TiPtSn(100) (F-43m) contacted by HfC(100) (Fm-3m), coincidence cell 2; ML-r2SCAN+rVV10 with HSE06 band edges (remark: this method failed a lab check); n-type Schottky barrier height 0.8 eV
Pb2Ir2Ho(1 0 1) in I4/mmm; ML-r²SCAN; electron work function 4.0 eV